Output of a DFT surrogate for materials that may not exist.

[ML-r²SCAN] CsGaSb4Cl2F14 (space group Cc): static dielectric constant = 13.1
[ML-HSE] Cu2SiS3 (space group Cc): static dielectric constant = 8.7
[ML-r2SCANh] LaSi3N5 (space group P2_12_12_1): static dielectric constant = 13.7
[ML-r²SCAN] LiDyMo2O8 (space group P-1): static dielectric constant = 12.1
[ML-r²SCAN] Ca3TeSO (space group I-4m2): static dielectric constant = 13.4
[ML-r2SCAN and HSE06] CaBiRuO6 (space group P-31c): static dielectric constant = 16.5
[ML-r²SCAN] Mg3Se2S (space group Cc): static dielectric constant = 6.6
[ML-r²SCAN] K2BiNbO6 (space group R-3): static dielectric constant = 32.3
[ML-r²SCAN] MnSeO3 (space group R3m): static dielectric constant = 9.0
[ML-r²SCAN] ScGaAlN3 (space group Cc): static dielectric constant = 11.0
[ML-r2SCAN and r2SCAN+rVV10] BeIn2Se4 (space group I-4): static dielectric constant = 10.1
[ML-r²SCAN] K3Nb2SbO6I6 (space group P2/c): static dielectric constant = 15.2
[ML-r²SCAN] YGa(PO4)2 (space group P6522): static dielectric constant = 8.2
[ML-r2SCANh] Li2Zn4W4SiO16F6 (space group C2/m): static dielectric constant = 14.2
[ML-r2SCAN and r2SCAN+rVV10] ordered InSbTe0.125Se0.875 (space group P3m1): static dielectric constant = 12.6
[ML-r2SCAN and r2SCAN+rVV10] Na2SrCeTe4 (space group P2_1): static dielectric constant = 15.9